Surrogate-model predictions:

Al5Fe2O12 [C2/m], (112) surface | ML-DFT-r2SCAN | surface energy γ: 1.19 J/m²
BaSc<sub>2</sub>MnN<sub>4</sub> [Cmcm] | ML-DFT-r2SCAN | plasma energy: 1.64 eV
amorphous SiGeBON (27.3 at.% Si, 8 at.% Ge, 2.7 at.% B, 37.3 at.% O and 24.8 at.% N) | ML-r²SCAN+rVV10 (remark: a learned potential made the glass) | formation energy per atom: -1.87 eV atom⁻¹
LiMg<sub>2</sub>GaSe<sub>4</sub> [I-42m], v<sub>Se</sub> defect, at the allowed chemical potentials that minimize its formation energy | ML-r²SCAN+rVV10 with HSE06 band edges (remark: further charges may be stable) | formation energy with the Fermi level at midgap: 2.41 eV
single-layer HfSe<sub>2</sub>/Co (0001) | ML-r²SCAN+rVV10 | work of separation without relaxation: 1.03 J/m²
monolayer PtTe2 on IrTe2 | ML-r²SCAN+rVV10 with HSE06 band edges (remark: this method failed a lab check) | Φ<sub>Bn</sub>: 0.74 eV
LuCrO<sub>4</sub> [P-1], (10-1) surface | ML-DFT-r2SCAN | surface energy γ: 0.75 J/m²
Zr<sub>6</sub>RuPd [I4/mmm] | ML-DFT-PBEsol | ρ(300 K): 37.1 μΩ cm